Estimated by a model fitted to DFT

wurtzite GaN, F at a N site next to Zr on the Ga site | estimated HSE06 (remark: shallow levels aren't counted) | CBM-referenced depth of ε(+3/+1) 1.31 eV
wurtzite AlN (space group P63mc), C on the N sublattice with Sn occupying one Al site as its nearest neighbour | ML-predicted HSE06 (remark: shallow levels aren't counted) | transition level below conduction band (+1/0) 4.69 eV